Mg3Nb2Te8 [Cmce], 300 K by ML-DFT-r2SCAN => 90% thermal conductivity accumulation frequency 64.8 1/cm
K6BaI8 [Fm-3m], at 300 K by ML-r²SCAN+rVV10 => CV 0.96 MJ/(m³ K)
Al0.375Ga0.625As0.4375P0.5625/MgS0.5625Se0.125Te0.3125 (substrate: GaAs(001)) by ML-HSE06 + spin-orbit coupling => predicted bandgap of Al0.375Ga0.625As0.4375P0.5625 1.88 eV
BaCa3Hg8Te12 [C2/m] by ML-DFT-r2SCAN => vibrational contribution to the free energy at 600 K -278 meV atom⁻¹